Q: What does ML-r²SCAN give for Ni7Ge4 (space group P-6m2)?
A: The real dielectric function ε_1(633 nm) is -1.9.

Q: What does ML-r2SCAN+rVV10 shifted to the HSE06 gap give for HgSc2Br6 (space group C2/m)?
A: The real part of the complex refractive index at 589 nm is 2.19.

Q: What does ML-r2SCAN+rVV10 with HSE06 band edges give for Pnma PtSi(101) on F-43m CdS(110) (remark: this method failed a lab check)?
A: The Schottky barrier Φ_p is 1.77 eV.

Task: estimate the ML-r²SCAN result for Y2PdIr5B2 (space group P4/mbm).
Answer: unscreened free-electron (Drude) plasma energy 3.53 eV

Q: What does ML-r²SCAN give for HgGa5O8 (space group F-43m)?
A: The atomic volume is 11.1 Å3/atom.

Q: What does ML-r²SCAN give for Mg2SnN (space group R-3m)?
A: The localised surface plasmon Q factor (−ε_1/ε_2) for 633 nm light is 1.15.

Q: What does ML-r²SCAN give for YZn (space group Pm-3m)?
A: The dip reflectance is 44.7 %.

Task: estimate the ML-rev-vdW-DF2 result for Y5Sn3SbTe9 (space group P-43m).
Answer: net magnetization 0.000 μ_B/atom

Task: estimate the ML-r²SCAN result for La3Hf4N3 (space group P21/c).
Answer: reflectance (λ = 633 nm) 52.5 %

Task: estimate the ML-r²SCAN result for VIr14W (space group Fm-3m).
Answer: Young's modulus of elasticity 575 GPa

Task: estimate the ML-r²SCAN result for Si39BC39As (space group Cm).
Answer: electronic polarizability 45.3 Å³ per formula unit

Task: estimate the ML-r2SCAN+U+rVV10 shifted to the HSE06 gap result for Cs3FeCl5 (space group I422).
Answer: n_∞ 1.65